Values estimated by a neural network for possibly hypothetical materials.

Within ML-HSE06, Cs2BiIn2 [C2] is found to have a predicted band-gap energy of 0.33 eV. Within ML-r2SCAN+rVV10, Fm-3m HoAs(100) on P42/mnm GeO2(100) (remark: this method failed a lab check) is found to have a work of separation of 0.88 J m⁻². Within ML-HSEsol, Rb4LiSn8TeBr3Cl16 [No. 1] is found to have a predicted band-gap energy of 3.09 eV. Within ML-r²SCAN, Y2Si4O11 [No. 2] is found to have a static dielectric constant ε0 of 8.0. CoFe2Sc2O7 [No. 186] was studied in ML-r2SCAN+U, where its formation enthalpy equals -2.53 eV per atom. Within ML-r2SCAN+rVV10, non-crystalline (Ga2O3)0.587(GeO2)0.19(ZnO)0.19(SnO2)0.032 (remark: a learned potential made the glass) is found to have an elastic modulus (E) of 107 GPa. Within ML-r2SCAN+rVV10, non-crystalline (HfO2)0.656(ZrO2)0.318(Ta2O5)0.026 (remark: a learned potential made the glass) is found to have an elastic modulus (E) of 145 GPa. Cu4ZrSe4 [No. 121] was studied in ML-r2SCANh, where its static dielectric constant ε0 equals 9.1. CuZn(110) on a V-terminated V2AlC(0001) substrate was studied in ML-r2SCAN+rVV10 (remark: this method failed a lab check), where its work of separation equals 4.14 J m⁻². MnPd2O6 [Pnnm] was studied in ML-r2SCAN+U, where its B0 equals 200 GPa. Within ML-RPBE, a VAlO4(10-12) slab [No. 152] is found to have an energy of hydrogen adsorption with the revised Perdew–Burke–Ernzerhof (RPBE) functional of -0.71 eV. A P-for-S substitution in NaScS2 [No. 166] was studied in ML-r2SCAN with HSE06 band edges (remark: further charges may be stable), where its charge-state transition level (0/−1) referenced to the VBM equals 0.98 eV. Within ML-r²SCAN, non-crystalline Sn23Se34S43 (at.%) (remark: a learned potential made the glass) is found to have an ε(0) of 10.3. Within ML-r2SCANh, CdCaAs4 [No. 22] is found to have a static dielectric constant ε0 of 17.7. Within ML-r²SCAN, a neutral Sn vacancy defect in BaSnSb2Se6 [No. 1] (Sn-rich) is found to have a defect formation energy of 2.02 eV. Within ML-r²SCAN, CsBa2NaGa2F12 [No. 6] is found to have an electron effective mass m* of 0.57 mₑ. Within ML-r²SCAN, InP(110) contacted by NbAl3 is found to have an interfacial energy γ of 1.19 J m⁻². a P6/mmm TiB2(10-12)/R-3m NaTlO2(10-14) Schottky contact was studied in ML-r2SCAN+rVV10 with HSE06 band edges (remark: this method failed a lab check), where its electron Schottky barrier equals -0.58 eV. Within ML-r²SCAN, CaCu6Rh2F23 [No. 25] is found to have a plasma frequency ωp of 0.58 eV. A Se-for-P substitution in BaP10 [No. 36] (Δμ at the growth limit of lowest defect ΔHf) was studied in ML-r2SCAN with HSE06 band edges (remark: further charges may be stable), where its E_form (EF at midgap) equals 0.98 eV. Zn vacancy in CdZnGe2N4 [I-4] (in the growth that favours it most) was studied in ML-r2SCAN with HSE06 band edges (remark: further charges may be stable), where its E_form (EF at midgap) equals 5.03 eV. a TaNb2Tc3(101) slab [No. 51] was studied in ML-r²SCAN, where its specific surface energy equals 3.19 J m⁻². Within ML-r2SCAN+rVV10 with HSE06 band edges, CuAu(101) on a Ti-terminated CaTiO3(010) substrate is found to have an electron Schottky barrier of 0.59 eV. amorphous Zn61Ga31In8 oxide was studied in ML-r²SCAN (remark: a learned potential made the glass), where its ε(0) equals 12.5. Ge(110) contacted by Au3In was studied in ML-r²SCAN, where its interfacial energy γ equals 0.47 J m⁻². Within ML-HSE06+SOC, In0.75Al0.25P0.8125Sb0.1875/In0.6875Ga0.3125As0.5P0.5 on GaAs0.125Sb0.875(001) (remark: this method failed a lab check) is found to have a conduction band lineup (In0.6875Ga0.3125As0.5P0.5 measured from In0.75Al0.25P0.8125Sb0.1875) of -0.42 eV. Within ML-r2SCAN, quasi-harmonic to first order, Lu2ThTi6Be13Si14 [No. 164] is found to have a mean linear thermal expansion coefficient at room temperature from r2SCAN of 9.0 ×10⁻⁶ K⁻¹. an Er6HfTa3Cd3Os3(0001) slab [No. 146] was studied in ML-RPBE, where its specific surface energy equals 1.07 J m⁻². non-crystalline Ge12Te53S35 (at.%) was studied in ML-r2SCAN with HSE06's shift (remark: a learned potential made the glass; this method failed a lab check), where its predicted E_Tauc equals 0.77 eV. Within ML-r2SCAN+rVV10 with HSE06 band edges, Ia-3 Lu2O3(110) with an Ia-3 Gd2O3(110) overlayer (remark: 4f levels left out) is found to have a valence band lineup (Gd2O3 measured from Lu2O3) of -0.11 eV. Within ML-r2SCAN+rVV10, Ca(001) on a VSi-terminated V3Si(001) substrate (remark: this method failed a lab check) is found to have a work of separation of 1.96 J m⁻². Bi(0001) on B-ended TiB2(0001) (aluminium diboride structure) was studied in ML-r2SCAN+rVV10 (remark: this method failed a lab check), where its work of separation equals 1.45 J m⁻².